Rough figures, taken from calculations and perturbed at random.

Here the ideal work of separation (W_sep) for Mg(10-10) (P63/mmc) on top of Gd2BiO2(103) (I4/mmm) is given by approximate r2SCAN+rVV10 as about 1.00 J/m2.
Property: Eb (neutral defects, isolated defects minus complex); system: a Ga dopant on a Ge site complexed with an Al dopant on a Ge site (GaGe–AlGe) in rutile GeO2; approximate HSE06 value: about -0.10 eV.
Approximate HSE06 predicts the Eb (EF at the VBM, isolated defects minus complex) for a Te dopant on a P site complexed with a Cd dopant on a Ga site (TeP–CdGa) in GaP (gallium phosphide) to be about 0.4 eV.
Estimated Schottky barrier to the conduction band for WGe2 in contact with ZnTe(110) (remark: this method failed a lab check: a barrier's change between two contacts on one III–V crystal; this method failed a lab check: a barrier's change between two nitrides or other such compounds on Si or Ge) (approximate r2SCAN with HSE06 band edges): 1.30 eV.
For a-Al2O3 with a crystalline Rh overlayer, interfacial oxygen 4.5 nm⁻² (remark: a learned potential made the glass), the unrelaxed Wad expected from approximate r2SCAN is 1.0 J/m2.
With exchange and correlation described by approximate r2SCAN, the Em (3D) for diffusion of interstitial Ge in zinc-blende ZnS (F-43m, charge state 0) is about 0.66 eV.
The approximate r2SCAN prediction for the unrelaxed Wad of a-HfSiO4 with a largely disordered Be3Sc overlayer (remark: a learned potential made the glass) is about 2.93 J/m2.
At the approximate HSE06 level, the E(interstitial at interface) − E(main interface site) for the Si0.5Ge0.5/Ge(001) interface containing Br interstitials (1.55×10¹⁴/cm²) (remark: the alloy is an ordered stand-in) is 0.06 eV.
According to approximate r2SCAN, the unrelaxed Wad for crystalline Nb3Hf on amorphous Al2O3 with 2 O/nm² between them (remark: a learned potential made the glass) equals 2.8 J/m2.
System: monolayer ZrSe2 on WSi2(110); functional: approximate r2SCAN+rVV10; work per unit area to rigidly separate the interface: about 0.42 J/m2.
Result for a Zr vacancy defect complexed with a W dopant on a Hf site (VZr–WHf) in HfZrO4 (hafnium zirconium oxide) (Pc, ordered alloy) (remark: v_Zr can rearrange into a lower defect; a level of W_Hf–v_Zr may be missing), approximate PBE0 level, Eb (W_Hf^2+ + v_Zr^2- → (W_Hf–v_Zr)^0, isolated defects minus complex): 1.3 eV.
The approximate HSE06 result for the Em (3D) of diffusion of interstitial Ni in zinc-blende BN (F-43m, charge state +2, unpaired electrons: 2) is about 1.70 eV.
System: H_i at the In0.5Al0.5P/In0.5Ga0.5P(001) heterointerface (1.55×10¹⁴/cm²); functional: approximate r2SCAN; partitioning energy (bulk In0.5Al0.5P minus bulk In0.5Ga0.5P): about 0.10 eV.
[approximate HSE06 with spin–orbit coupling] The segregation energy relative to the bulk for C at film void site 3 (neighbors Ti ×1, Si ×4) in a-Ti0.50Si0.50/Si contact stack sample #2 is -0.20 eV.
For the conduction band step from Si0.6875Ge0.3125 to Si0.875Ge0.125 of the SiGe (Ge content 31.25%)–SiGe (Ge content 12.5%) heterointerface, coherently strained to (001)-oriented Si0.75Ge0.25, approximate HSE06 with spin–orbit coupling yields about -0.3 eV.
